1. monoclinic As$_{2}$Te$_{3}$ (100) covered by scheelite-type ZrGeO$_{4}$ (001): ML-r2SCAN+rVV10 with HSE06 band edges band offset VBM(film) − VBM(substrate) -3.67 eV
2. amorphous Si58Fe31La11 oxynitride with 44% N: ML-r2SCAN+rVV10 (remark: a learned potential made the glass) energy of formation -1.98 eV atom⁻¹
3. amorphous Si54Cr28Al14Nb4 oxide: ML-r2SCAN+rVV10 (remark: a learned potential made the glass) mass density ρ$_{m}$ 2.91 g/cc
4. NaFeGeO$_{4}$ in Pm: ML-hybrid DFT (HSE06) estimated band-gap energy 3.97 eV